Within an ML model of a dielectric-dependent hybrid+SOC, β-Al1.25Ga0.75O3/β-In0.25Ga1.75O3 on β-AlIn0.25Ga0.75O3(001) (remark: this method failed a lab check) is found to have a valence band discontinuity ΔE_v (positive if higher in β-Al1.25Ga0.75O3) of -0.22 eV.
Within an ML model of a dielectric-dependent hybrid+SOC, Ba0.5Sr0.5TiO3/PbHfO3 on NdScO3(001) (remark: this method failed a lab check) is found to have a valence band discontinuity ΔE_v (positive if higher in Ba0.5Sr0.5TiO3) of -0.48 eV.